Estimates, from a fitted model

Columns: ML-estimated formation energy [eV/atom]; ML-estimated Young's modulus E [GPa]; ML-estimated highest zone-center phonon frequency [cm⁻¹]
cerium carbide Ce3C, -0.31 59 320
rubidium thallium palladium sulfide Rb9Tl3Pd2S10, -0.96 26.3 353
Lu6Ca4SO16, -3.50 147 858
LaGeSb3O11, -2.06 148 886
Pd0.6Ir0.4 intermetallic, 0.07 274 222
rubidium scandium fluoride RbScF4, -3.88 70 524
RbBrO2F2, -1.16 20.3 753
cubic lithium nitride LiN (Fm-3m), -0.32 95 1217
orthorhombic La0.96FeO2.75S0.25 (Pnma), -2.71 141 736
Er2SbTe2, -1.33 70 164
potassium silver selenide KAg2Se2, -0.56 33.7 180
niobium antimonide NbSb, -0.38 178 233
cesium erbium hydride CsEr3H10, -0.55 70 1528
Al2Co, -0.40 202 397
lutetium rhodium sulfide LuRhS3, -1.36 124 368
Lu2C2O7, -2.72 137 1546
rubidium manganese iodide Rb4MnI6, -1.47 15.0 138
ZrSn3 intermetallic, -0.45 101 180
cubic TaSrPO2 (Pm-3m), -2.52 205 612
Yb4Zn5 intermetallic, -0.38 58 168
praseodymium silicide PrSi3, -0.50 124 382
Na3Sn2BBr3F19, -2.17 20.8 798
lithium selenide LiSe, -1.04 40.3 362
tetragonal lithium chromium sulfide Li4CrS5 (I4/m), -1.10 40.1 475
tin arsenide SnAs2, -0.08 74 220
Cd2Bi intermetallic, 0.01 27.4 105
Ga3Au5 intermetallic, -0.16 73 186
aluminum fluoride Al2F5, -3.72 106 694
potassium chromium sulfide K2CrS4, -1.01 20.1 524
Cs6K9Ce3Gd2Cl30, -2.45 21.4 274
Si3PtO8, -2.41 120 1069
Au2Tl2Sm6SrO16, -2.54 138 640